Q: What does ML-r2SCAN with HSE06 band edges give for a Ga substitutional on Ge in rhombohedral Al6Ge5 (aluminum germanide) in R-3c (remark: further charges may be stable)?
A: The acceptor ionization energy (0/-1) is 0.00 eV.

Task: estimate the ML-HSE06 result for an In substitutional on Ga in rhombohedral GaAl7O12 (gallium aluminum oxide) in R-3 (remark: further charges may be stable).
Answer: acceptor ionization energy (0/-1) 6.65 eV

Q: What does ML-DD-RSH-CAM give for a Li substitutional on Sr in triclinic P10Si7Sr in P1 (remark: further charges may be stable)?
A: The acceptor ionization energy (0/-1) is 0.48 eV.

Q: What does ML-r2SCAN with HSE06 band edges give for an Al substitutional on C in orthorhombic C2GeSi in Pmc2_1 (remark: further charges may be stable)?
A: The acceptor ionization energy (0/-1) is 1.95 eV.

Q: What does ML-DD-RSH-CAM give for a Li substitutional on Ca in cubic Ca2Ti3O8 (calcium titanium oxide) in P4_332 (remark: further charges may be stable)?
A: The acceptor ionization energy (0/-1) is 2.14 eV.

Task: estimate the ML-HSE06 result for an Al substitutional on Si in chalcopyrite Sb2SiZn (remark: further charges may be stable).
Answer: acceptor ionization energy (0/-1) 0.01 eV

Q: What does ML-r2SCAN with HSE06 band edges give for a N substitutional on O in barylite-1O (BaBe2O7Si2) (remark: further charges may be stable)?
A: The acceptor ionization energy (0/-1) is 2.75 eV.

Q: What does ML-HSE06 give for a Br substitutional on O in rhombohedral OPYZn in R-3m (remark: further charges may be stable)?
A: The acceptor ionization energy (0/-1) is 1.81 eV.

Q: What does ML-r2SCAN+rVV10 with HSE06 band edges give for a N substitutional on S in hexagonal KAcS2 (potassium actinium sulfide) in P6_3/mmc (remark: further charges may be stable)?
A: The acceptor ionization energy (0/-1) is 1.56 eV.

Q: What does ML-HSE06 give for a W substitutional on Ta in cubic Ba2ScTaO6 (barium scandium tantalum oxide) in Fm-3m (remark: further charges may be stable)?
A: The acceptor ionization energy (0/-1) is 4.06 eV.

Task: estimate the ML-DD-RSH-CAM result for Se vacancy in BaZnSeS in R3m (remark: further charges may be stable).
Answer: acceptor ionization energy (0/-1) 2.82 eV

Task: estimate the ML-HSE06 result for a Ge substitutional on As in trigonal BaMg5As4 (barium magnesium arsenide) in P-3m1 (remark: further charges may be stable).
Answer: acceptor ionization energy (0/-1) 0.28 eV

Task: estimate the ML-HSE06 result for a native O interstitial in monoclinic Dy3O3Sb in C2/m (remark: further charges may be stable; 4f levels left out).
Answer: acceptor ionization energy (0/-1) 0.01 eV

Task: estimate the ML-HSE06 result for a Ge substitutional on P in tetragonal NaMnP (sodium manganese phosphide) in P4/nmm (remark: further charges may be stable).
Answer: acceptor ionization energy (0/-1) 0.54 eV

Task: estimate the ML-r2SCAN+rVV10 with HSE06 band edges result for a N substitutional on S in orthorhombic LaCuSnS3 (lanthanum copper tin sulfide) in Pnma (remark: further charges may be stable).
Answer: acceptor ionization energy (0/-1) 0.08 eV

Q: What does ML-HSE06 give for a S antisite on the Zn site in alpha-Al2S4Zn (remark: further charges may be stable)?
A: The acceptor ionization energy (0/-1) is 2.15 eV.

Task: estimate the ML-r2SCAN with HSE06 band edges result for a Fe substitutional on O in monoclinic Tl2Ti2O7 (thallium titanium oxide) in P2_1/c (remark: further charges may be stable).
Answer: acceptor ionization energy (0/-1) 2.40 eV

Task: estimate the ML-DD-RSH-CAM result for a W substitutional on Nb in orthorhombic Cu3NbS2Se2 in Cmm2 (remark: further charges may be stable).
Answer: acceptor ionization energy (0/-1) 2.58 eV

Task: estimate the ML-r2SCAN with HSE06 band edges result for Sn on Bi's site in BiGaIr2S6 in P21/m (remark: further charges may be stable).
Answer: acceptor ionization energy (0/-1) 0.15 eV

Task: estimate the ML-r2SCAN with HSE06 band edges result for a Te substitutional on O in trigonal AlGeO3 in P-31m (remark: further charges may be stable).
Answer: acceptor ionization energy (0/-1) 4.70 eV

Task: estimate the ML-HSE06 result for a Sn monovacancy in orthorhombic S4SiSn2 in Pnma (remark: further charges may be stable).
Answer: acceptor ionization energy (0/-1) 0.20 eV

Q: What does ML-HSE06 give for a C substitutional on Se in orthorhombic GeSe in Pnma (remark: further charges may be stable)?
A: The acceptor ionization energy (0/-1) is 0.35 eV.

Task: estimate the ML-HSE06 result for a Co substitutional on vanadium in triclinic CaBi6V4O20 (calcium bismuth vanadium oxide) in P-1 (remark: further charges may be stable).
Answer: acceptor ionization energy (0/-1) 0.71 eV

Q: What does ML-r2SCAN with HSE06 band edges give for a Ba substitutional on Bi in monoclinic Bi2O2S3Sr2 in C2/m (remark: further charges may be stable)?
A: The acceptor ionization energy (0/-1) is 0.07 eV.

Q: What does ML-HSE06 give for a Ga monovacancy in monoclinic Ga2GeO5 in C2/m (remark: further charges may be stable)?
A: The acceptor ionization energy (0/-1) is 1.96 eV.

Task: estimate the ML-HSE06 result for a Li substitutional on Cd in wurtzite-stannite CdCu2Se4Si (remark: further charges may be stable).
Answer: acceptor ionization energy (0/-1) 0.06 eV

Q: What does ML-r2SCAN+rVV10 with HSE06 band edges give for a P antisite on the Na site in cubic Na3PSe4 in I-43m (remark: further charges may be stable)?
A: The acceptor ionization energy (0/-1) is 1.72 eV.

Task: estimate the ML-r2SCAN+rVV10 with HSE06 band edges result for a Sr antisite on the Sc site in trigonal Sr2Sc2Se5 (strontium scandium selenide) in P-3m1 (remark: further charges may be stable).
Answer: acceptor ionization energy (0/-1) 0.18 eV

Q: What does ML-HSE06 give for Ca vacancy in Ca2CdO4 in I41/a (remark: further charges may be stable)?
A: The acceptor ionization energy (0/-1) is 0.92 eV.

Task: estimate the ML-DD-RSH-CAM result for a Hf antisite on the Si site in triclinic HfK2O7Si2 in P-1 (remark: further charges may be stable).
Answer: acceptor ionization energy (0/-1) 8.10 eV

Task: estimate the ML-r2SCAN with HSE06 band edges result for an interstitial H atom in rhombohedral AgCu3O2 (silver copper oxide) in R-3m (remark: further charges may be stable).
Answer: acceptor ionization energy (0/-1) 1.71 eV

Task: estimate the ML-HSE06 result for interstitial Sm in SmOI in R-3m (remark: further charges may be stable; 4f levels left out).
Answer: acceptor ionization energy (0/-1) 3.48 eV